Surrogate-model predictions

Within ML-HSE06, Ta on Hf's site next to interstitial Co in monoclinic HfO2 (P21/c) is found to have an E<sub>b</sub> ((Ta<sub>Hf</sub>–Co<sub>i</sub>)<sup>-</sup> from Ta<sub>Hf</sub><sup>0</sup> + Co<sub>i</sub><sup>-</sup>, positive if bound) of 0.55 eV.